Surrogate-model predictions

CuGaSe2 (110) covered by ZrW2 (110) was studied in ML-estimated r²SCAN+rVV10 (remark: this method failed a lab check: work of separation), where its W_sep equals 3.1 J m⁻².
ScNbO4 (010) covered by AlN (10-10) was studied in ML-estimated r²SCAN+rVV10, where its W_sep equals 2.2 J m⁻².
Within ML-estimated r²SCAN+rVV10, Ca2V2O7 (001) covered by ScAl3 (110) (remark: this method failed a lab check: work of separation) is found to have a W_sep of 1.6 J m⁻².
PtSi (011) covered by HfB2 (11-20) was studied in ML-estimated r²SCAN+rVV10, where its W_sep equals 3.9 J m⁻².
Within ML-estimated r²SCAN+rVV10, a film of Zn (0001) on Mo2C (101) (ζ-Fe2N structure) (remark: this method has passed no lab check, and failed one on pairs that react) is found to have a W_sep of 2.7 J m⁻².
AlN (0001)A covered by CoSn (0001) was studied in ML-estimated r²SCAN+rVV10 (remark: this method failed a lab check: work of separation), where its W_sep equals 2.8 J m⁻².
Na(110) on TiC(110) (rock salt structure) was studied in ML-estimated r²SCAN+rVV10 (remark: this method has passed no lab check, and failed one on pairs that react), where its W_sep equals 1.5 J m⁻².
Within ML-estimated r²SCAN+rVV10, SiB3 (100) covered by CaTe (100) is found to have a W_sep of 1.3 J m⁻².
HfSiO4 (100) covered by BeS (111)B was studied in ML-estimated r²SCAN+rVV10, where its W_sep equals 1.2 J m⁻².
Within ML-estimated r²SCAN+rVV10, P6/mmm YCo5(10-10) on P-3m1 Er2O2Se(01-11) (remark: this method failed a lab check: work of separation) is found to have a W_sep of 1.8 J m⁻².
a film of Pb (111) on TiSi (210) (FeB structure) was studied in ML-estimated r²SCAN+rVV10 (remark: this method has passed no lab check, and failed one on pairs that react), where its W_sep equals 1.2 J m⁻².
Ca(111) on WC-ended W2C(110) (ζ-Fe2N structure) was studied in ML-estimated r²SCAN+rVV10 (remark: this method has passed no lab check, and failed one on pairs that react), where its W_sep equals 2.7 J m⁻².
KSmS2 (10-14) covered by TiCoSb (110) was studied in ML-estimated r²SCAN+rVV10, where its W_sep equals 1.1 J m⁻².
LaSeF (10-14) covered by BaNbO3 (100) was studied in ML-estimated r²SCAN+rVV10 (remark: this method failed a lab check: work of separation), where its W_sep equals 1.2 J m⁻².
a film of Co (0001) on Hf-ended HfB2 (0001) (aluminium diboride structure) was studied in ML-estimated r²SCAN+rVV10 (remark: this method has passed no lab check, and failed one on pairs that react), where its W_sep equals 5.2 J m⁻².
Bi (0001) covered by Zr2InN (0001) was studied in ML-estimated r²SCAN+rVV10, where its W_sep equals 1.6 J m⁻².
Cmcm ZrGe2(001) on F-43m BN(110) was studied in ML-estimated r²SCAN+rVV10 (remark: this method failed a lab check: work of separation), where its W_sep equals 1.1 J m⁻².
Within ML-estimated r²SCAN+rVV10, SiTe2 (0001) covered by LuIr2 (111) is found to have a W_sep of 2.3 J m⁻².
Within ML-estimated r²SCAN+rVV10, CaO (100) covered by Cu2GeTe3 (010) (remark: this method failed a lab check: work of separation) is found to have a W_sep of 0.4 J m⁻².
Pt2Si (100) covered by ZrC (100) was studied in ML-estimated r²SCAN+rVV10, where its W_sep equals 2.7 J m⁻².
Within ML-estimated r²SCAN+rVV10, HfGe2 (021) covered by Ru (10-11) is found to have a W_sep of 3.5 J m⁻².
CaCN2 (11-20) covered by KH (110) was studied in ML-estimated r²SCAN+rVV10, where its W_sep equals 0.9 J m⁻².
Within ML-estimated r²SCAN+rVV10, LaSb (100) covered by Tc (10-10) is found to have a W_sep of 2.3 J m⁻².
Within ML-estimated r²SCAN+rVV10, Im-3m W(111) on C2/m CuAl(001) is found to have a W_sep of 4.1 J m⁻².
AlSb (100) covered by SnO (001) was studied in ML-estimated r²SCAN+rVV10, where its W_sep equals 0.5 J m⁻².
Y6WO12 (10-11) covered by SrMg2Bi2 (0001) was studied in ML-estimated r²SCAN+rVV10, where its W_sep equals 1.6 J m⁻².
Mo (110) covered by CoAl (110) was studied in ML-estimated r²SCAN+rVV10, where its W_sep equals 4.9 J m⁻².
I4/m Nb5Te4(100) on Fm-3m Pt(100) was studied in ML-estimated r²SCAN+rVV10, where its W_sep equals 2.4 J m⁻².
Within ML-estimated r²SCAN+rVV10, Pna21 CdP2(100) on F-43m GaN(110) is found to have a W_sep of 0.8 J m⁻².
Pm-3m MgAg(110) on Immm Nb3B4(001) was studied in ML-estimated r²SCAN+rVV10, where its W_sep equals 2.7 J m⁻².
Within ML-estimated r²SCAN+rVV10, ZrN (100) covered by PaAs2 (001) is found to have a W_sep of 1.4 J m⁻².
Within ML-estimated r²SCAN+rVV10, SnTe (100) covered by monoclinic Al2O3 (100) is found to have a W_sep of 0.3 J m⁻².